A fitted model's guesses for possibly hypothetical materials (not simulated directly).

We ran ML-r²SCAN+U on Be₂CrF₈Rb [R3̄] and found that its theoretical density is 3.31 g/cm3.

We ran ML-r²SCAN+rVV10 on C₅H₉N₂S₈Sm [C222₁] and found that its longitudinal wave speed cL is 3.75 km s⁻¹.

We ran ML-r²SCAN on AgNiPt₆Te₄V [P3m1] and found that its worst-axis ρ0λ is 66 ×10⁻¹⁶ Ω m².

When TiW2Ge6 [C222] is calculated with ML-r²SCAN, the interband part of Im ε(ω) at a photon energy of 5 eV is 19.2.

When Al₄CoHfNbSi₂ [I4/mmm] is calculated with ML-r²SCAN, the stiffness coefficient c11 is 266 GPa.

When Au₂LaSn [Pmmn] is calculated with ML-r²SCAN, the Fermi-surface rms average of vF is 5.73 ×10⁵ m/s.

When SrMn4P2 [Cmmm] is calculated with ML-r²SCAN, the worst-axis ρ0λ is 69 ×10⁻¹⁶ Ω m².

We ran ML-r²SCAN+U on Ba₄CoO₆ [R3̄c] (at 300 K) and found that its heat-capacity-weighted anharmonic phonon linewidth as a percentage of frequency is 2.86.

When MoSnW [I4/mmm] is calculated with ML-r²SCAN, the vibrational free energy at 1000 K is -399 meV per atom.

When Bi₂CaS₄ [P42₁2] is calculated with ML-r²SCAN+rVV10, the vibrational free energy at 1000 K is -424 meV per atom.

We ran ML-r²SCAN on CaO₆Ta₂ [Pbcn] and found that its RI is 2.01.

When Al(100) (Fm3̄m) deposited on ZrO₂(110) (Pca2₁), fit 3 is calculated with ML-r²SCAN+rVV10 with HSE06 band edges (remark: this method failed a lab check), the p-type SBH is 4.41 eV.